These calculated values have been blurred a little, so none is exact

approximate HSE06 predicts that a complex of Al substituting for Ge and Si occupying one Ge site at nearest-neighbour separation in alpha-quartz GeO2 (space group P3121) has a binding energy of the 0 complex of -0.16 eV. approximate HSE06 gives C at an interstitial site adjacent to an interstitial O atom in 4H-SiC (space group P63mc) a complex binding energy for total charge +2 of 2.8 eV. approximate HSE06 predicts that the O_C-S_C complex in diamond (remark: O_C–S_C(0) has rearranged away from the named sites) has a charge-neutral pair binding energy of 5.98 eV. approximate HSE06 predicts that S on Ge's site next to interstitial H in Ge-I has a binding energy in the neutral charge state of 1.53 eV. approximate HSE06 predicts that an extra, interstitial fluorine atom beside iron at a gallium site in wurtzite GaN (remark: Fe_Ga–F_i can rearrange into a lower defect; F_i can rearrange into a lower defect) has a defect-pair binding energy for Fe_Ga(0) + F_i(-1) → Fe_Ga–F_i(-1) of -0.03 eV. approximate HSE06 predicts that C on the O sublattice as a nearest neighbour of F at an interstitial site in monoclinic ZrO2 (remark: C_O–F_i(+4) can rearrange into a lower defect; C_O–F_i can rearrange into a lower defect; C_O(+6) may not be converged; F_i(+1) can rearrange into a lower defect; F_i can rearrange into a lower defect) has a complex binding energy with E_F at the host's own trapped hole's level of -1.58 eV. approximate HSE06 predicts that O on the P sublattice with the Si_In substitutional defect as its nearest neighbour in cubic InP (space group F-43m) has a defect-pair binding energy for O_P(+1) + Si_In(+1) → O_P–Si_In(+2) of 0.25 eV. approximate HSE06 predicts that the Be_Ga-S_As complex in In0.5Ga0.5As, with In and Ga in alternate (001) planes (the real alloy is mostly random) has a stabilization energy of the pair in Be_Ga(-1) + S_As(+1) → Be_Ga–S_As(0) of 0.21 eV. approximate HSE06 gives the Al-on-Si substitution and one O atom in an interstitial position side by side in diamond cubic Si (space group Fd-3m) a binding energy (positive if they attract) (between neutral defects) of 0.36 eV. approximate HSE06 gives substitutional Si on the Hf site as a nearest neighbour of substitutional Sr on the Hf site in monoclinic HfO2 (space group P21/c) a binding energy (positive if they attract) (Si_Hf(0) + Sr_Hf(-2) → Si_Hf–Sr_Hf(-2)) of 0.82 eV. approximate HSE06 predicts that Al occupying one Zr site next to La at a site normally held by Hf in Hf0.5Zr0.5O2 in hafnia's polar orthorhombic form, with Hf and Zr in alternate (001) planes has a Fermi-level-dependent binding energy at the conduction band's bottom of -0.01 eV. approximate HSE06 gives a vacant O site beside a Hf_La substitution in hexagonal La2O3 a binding energy (positive if they attract) (Hf_La(+1) + v_O(+2) → Hf_La–v_O(+3)) of 1.32 eV. approximate HSE06 gives Y on Zr's site next to a vacancy of O in zircon (ZrSiO4) a binding energy (positive if they attract) (Fermi level at the host's own trapped electron's level) of -0.61 eV. approximate HSE06 gives a Sr atom occupying a La site next to a H_i interstitial in rhombohedral perovskite LaAlO3 a binding energy for Sr_La(-1) + H_i(-1) → Sr_La–H_i(-2) of -0.29 eV. approximate HSE06 predicts that a complex of a Sn_In substitution and a fluorine interstitial in InGaZnO4 (space group P2/m) (an ordered alloy) (remark: Sn_In–F_i(0) is lower with its parts further apart; Sn_In–F_i can rearrange into a lower defect; F_i can rearrange into a lower defect) has a binding energy of the complex formed via Sn_In(+1) + F_i(-1) → Sn_In–F_i(0) of 0.25 eV. approximate HSE06 gives a Si atom occupying a B site beside a Si_B substitution in bulk hexagonal BN (remark: Si_B–Si_B(-2) has rearranged away from the named sites) a binding energy of the -2 complex of 0.18 eV. approximate HSE06 gives a complex of F at an interstitial site and substitutional Zr on the Si site at nearest-neighbour separation in alpha-quartz SiO2 (space group P3221) (remark: Zr_Si–F_i(+1) can rearrange into a lower defect; Zr_Si–F_i can rearrange into a lower defect; the host may rearrange around Zr_Si–F_i(+1); F_i(+1) can rearrange into a lower defect; F_i can rearrange into a lower defect) a complex binding energy, Zr_Si(0) + F_i(+1) → Zr_Si–F_i(+1) of 0.64 eV. approximate HSE06 gives Al on Y's site next to Ge on Y's site in cubic Y2O3 (space group Ia-3) a binding energy (positive if they attract) (Al_Y(0) + Ge_Y(-1) → Al_Y–Ge_Y(-1)) of 0.58 eV. approximate HSE06 gives a nearest-neighbor pair of sulfur in place of one oxygen atom and beryllium replacing a gallium atom in β-Ga2O3 a binding energy (attraction positive) for Be_Ga(-1) + S_O(+2) → Be_Ga–S_O(+1) of 1.5 eV. approximate HSE06 predicts that a single In atom replacing Ga immediately neighbouring an extra Li atom between lattice sites in cubic GaAs has a stabilization energy of the pair in In_Ga(0) + Li_i(+1) → In_Ga–Li_i(+1) of 0.25 eV. approximate HSE06 predicts that the 1NN complex of one Cl atom in place of a host S atom with a vacant Mo site in bulk 2H-MoS2 has a binding energy (positive if they attract) (Cl_S(+1) + v_Mo(-2) → Cl_S–v_Mo(-1)) of 2.19 eV. approximate HSE06 gives a single O vacancy adjacent to the O monovacancy in rutile (TiO2) (remark: sensitive to the host's soft mode) a binding energy (positive if they attract) (Fermi level at the host's own trapped electron's level) of -0.22 eV. approximate HSE06 gives a complex of B replacing an Al atom and C replacing a N atom in wurtzite AlN (space group P63mc) a binding energy (positive if they attract) (between neutral defects) of 0.96 eV. approximate HSE06 gives one Mg atom in place of a host Ga atom and Cd substituting for Ga on neighbouring sites in zinc-blende GaP (space group F-43m) a binding energy of the pair in charge state -2 of -0.3 eV.